# Estimates from a network trained on simulations (not calculations)

With ML-r2SCAN, we obtain for the (011) surface plane of monoclinic chromium(VI) oxide (CrO₃) (space group P2₁/c) an ionisation energy of 8.9 eV.

Calculations on the (010) surface of Zn2NiIrO6 (space group P21/c) with ML-r²SCAN+U yield an ionisation energy of 6.2 eV.